Machine-learning estimates, not calculations

compound & functional & remark & work of separation [J/m2] \\
\hline
film of hexagonal WC(10-11) on tetragonal HfO$_{2}$(101) & ML-predicted r2SCAN+rVV10 & this method failed a lab check: work of separation & 2 \\